The following values are all machine-learning estimates of the named functional's results, rather than calculations or measurements. Some random noise has been added.

The pair binding energy (neutral defects, isolated defects minus complex) for B on Si's site next to interstitial Ta in diamond cubic Si (Fd-3m), according to ML-predicted DFT-HSE06, is 1.7 eV.
Q: What is the ML-predicted DFT-HSE06 E<sub>b</sub> (positive means attraction) for neutral defects for interstitial C next to interstitial Pt in diamond-cubic Ge (Fd-3m)? A: 1.41 eV.
Note on Fe on Ge's site next to interstitial Na in diamond-cubic Ge (Fd-3m): complex binding energy (isolated defects minus complex) for neutral pair from neutral constituents with ML-predicted DFT-HSE06 is about 1.39 eV.
With exchange and correlation described by ML-predicted DFT-HSE06, the association energy (positive means attraction) for neutral pair from neutral constituents for substitutional Pd paired with a Li interstitial in elemental silicon-I is 1.5 eV.
According to ML-predicted DFT-HSE06, the trap binding energy (last interstitial only, all species neutral, positive if trapped) for interstitial gold trapped by a vacancy with three In on neighbouring lattice sites in Si-I equals about 3.2 eV.
If ML-predicted DFT-HSE06 is used for the V_Ge–La_Ge complex in zinc-blende Si0.5Ge0.5 (atomically ordered alloy), the resulting binding energy of the complex (positive means attraction) for neutral defects is 3.4 eV.
For Alᵢ-Y_Ge in zincblende Si₀.₅Ge₀.₅ (F4̄3m, #216, ordered alloy), we find the ML-predicted DFT-HSE06 binding energy E_b (energy released on pairing) for neutral defects to be 3.0 eV.
The binding energy (positive if they attract) (between neutral defects) for a silver–tantalum defect pair (Ag_{i}–Ta_{Ge}) in zinc-blende Si0.5Ge0.5 (atomically ordered alloy), according to ML-predicted DFT-HSE06, is 0.98 eV.
Estimated pair binding energy (neutral defects, positive = bound) for Cd on Ge's site next to W on Si's site in zinc-blende SiGe (F-43m, an ordered alloy) (ML-predicted DFT-HSE06): about 0.3 eV.
In ML-predicted DFT-HSE06, the binding energy (positive if they attract) (between neutral defects) associated with Sc on Si's site next to interstitial Fe in zinc-blende SiGe (F-43m, an ordered alloy) is 1.11 eV.
